Estimates, from a fitted model

# ML-estimated thermal conductivity κ [W/(m K)]; ML-estimated thermal expansion coefficient [10⁻⁶/K]; ML-estimated incompressibility [GPa]; ML-estimated Debye θ [K]; ML-estimated volume per atom [Å³]
zirconium titanium cobalt antimonide (Zr0.58Ti0.42CoSb) | 12 8.7 131 397 17.95
iron manganese oxide (Fe0.552Mn0.368O) | 4.9 10.1 142 445 10.71
barium potassium selenide (Ba2K3Se4) | 1.0 23.7 25.4 183 34.5
ytterbium titanium oxide (Yb2Ti4O11) | 3.1 7.7 170 520 11.47
BBrO | 4.6 26.3 11.6 199 21.0
intermetallic CeNi4In | 4.3 12.6 135 301 14.92
BeO0.76S0.24 | 33 8.2 159 983 8.82
F4N2Si2Zn | 4.0 9.7 60 475 12.41
silver iron sulfide (Ag2FeS2) | 0.78 14.8 61 202 18.60
potassium terbium oxide (KTbO2) | 4.7 13.4 85 394 16.37
Dy0.9Tb0.1Bi2ClO4 | 1.7 13.4 77 282 16.58
GdSe3Cl15 | 0.8 29.9 11.9 152 28.8
Y5Si2.1Au0.9 | 1.6 11.6 72 280 24.5
LuScI3Cl3 | 1.1 19.6 17.0 147 34.0
holmium nickel oxide (Ho1.99Ni0.01O3) | 8 8.5 152 391 14.80
BaMg(SiO3)2 | 2.5 10.9 80 475 13.14
Ca4.96Nd0.04As3O12F (P63/m) | 2.2 12.7 88 453 13.49
NaSn2P3O12 | 4.4 7.9 78 502 12.97
BaPSe | 1.3 12.5 37.3 216 29.6
Cd3Se0.9Te0.1S2 | 4.1 3.9 58 202 26.1
BaSr2Sb2 | 1.9 15.5 27.3 179 41.3
PdBr1.25Cl0.75O6 | 2.4 29.5 17.1 189 15.58
Y2Tl2Ag2WO8 | 0.9 11.0 83 252 15.38
K2ZrTe2PbO9 | 1.1 13.7 70 351 15.21